Neural-network predictions:

When Ni5AuAl (Pm) is calculated with ML-DFT-r2SCAN, the Im ε_inter at ħω = 0.75 eV is 59.
We ran ML-DFT-r2SCAN on Y3AgZn2 (P4/mmm) and found that its plasma frequency along the direction where it is lowest is 3.5 eV.
We ran ML-r2SCAN with spin–orbit coupling on ordered Sr0.75Ca2.25ReH7 (P63/mmc) and found that its spin splitting Δ_CB is 0 meV.
When HfSnCl6 (P-31c) (absolute temperature 300 K) is calculated with ML-r2SCAN+rVV10, the percentage of lattice thermal conductivity from wave-like tunnelling is 29.
We ran ML-DFT-r2SCAN on HfP2O6 (Pa-3) and found that its vibrational free energy at 298 K is 66 meV/atom.
We ran ML-DFT-r2SCAN on Zr4SiC2S (P-6m2) and found that its spectral width of the indefinite-permittivity range is 0.00 eV.
We ran ML-r2SCAN+U and HSE06 on KLiMnO2 (C2/m) and found that its largest ω_LO among the polar modes is 649 cm^-1.
When LuOs2SiC (R-3m) is calculated with ML-DFT-r2SCAN, the magnetic polarization J is 0.02 T.
When CuPt(CN)4 (Cmcm) is calculated with ML-r2SCAN+rVV10, the electron density-of-states effective mass is 7 mₑ.
When HfPdPtIn (F-43m) is calculated with ML-DFT-r2SCAN, the estimated E_g (with SOC) is 0.0 eV.
We ran ML-DFT-r2SCAN on CaPt(BO3)2 (R-3) and found that its minimum phonon thermal conductivity is 1.5 W/(m K).
We ran ML-DFT-r2SCAN on Mn3Zn4AgPt6 (Cm) and found that its unscreened intraband plasma energy is 4.2 eV.
When Bi2NiO4 (P42/ncm) is calculated with ML-r2SCAN+U shifted to the HSE06 gap, the photon energy at which the direct absorption coefficient reaches 10 μm⁻¹ is 3.8 eV.
When CsRbCeMoO6 (P21) is calculated with ML-r2SCAN+U, the minimum phonon thermal conductivity is 0.69 W/(m K).
We ran ML-DFT-r2SCAN on La2PtAl4Cu3 (P-4m2) and found that its Im ε_inter at ħω = 0.75 eV is 48.
We ran ML-DFT-r2SCAN on VNbRh2 (Pmmm) and found that its ρλ product along the least favorable axis is 13 ×10⁻¹⁶ Ω m².
We ran ML-DFT-r2SCAN on CaGaGeH (P3m1) and found that its ΔE_f with SOC is -0.5 eV/atom.
When Tc(0001) [P63/mmc]/AcH2(111) [Fm-3m] is calculated with ML-r2SCAN+rVV10, the work function of Tc minus that of AcH2 is 2.4 eV.
We ran ML-DFT-HSE06 on BaSnTeS (Pmm2) and found that its refractive index (RI) is 3.4.
We ran ML-DFT-r2SCAN on Zr3Co8Al (R3m) and found that its largest intraband plasma frequency is 2.5 eV.
When Ba4Nd2Cu6O13 (Pmmm) is calculated with ML-DFT-r2SCAN, the unscreened intraband plasma energy is 2.3 eV.
We ran ML-r2SCAN+rVV10 on MnGeTe3 (R-3) and found that its C13 is 16 GPa.
When MnIn3Fe7Mo6Ru3 (C2/m) is calculated with ML-DFT-r2SCAN, the shear wave velocity is 2.8 km s⁻¹.
When Rb2ZnSnTe4 (I-42m) is calculated with ML-r2SCAN+rVV10, the conduction-band effective mass parallel to the ab plane is 0.4 mₑ.